compound  space group  system  functional  remark  result
monoclinic Al3Zn2Sb3Te2  C2  -  ML-DFT (r2SCAN)  -  ion-clamped dielectric constant (r²SCAN) 9
Ba2CuInS4  P21/m  (001) surface  ML-DFT (r2SCAN)  -  surface energy 0.5 J/m^2
amorphous SiO2/HfO2 with a mixed-oxide dipole layer (50% Al, 50% U)  -  -  ML-DFT (r2SCAN)  a learned potential made the glass; this method failed a lab check; the HfO2 is largely crystalline  Vth change -0.01 V
P-4m2 AlInAs2(100) [zincblende (110)]/Pnma Ca2Sn(100) stack  -  -  ML-r2SCAN+rVV10  this method failed a lab check  interface separation energy 1.2 J/m^2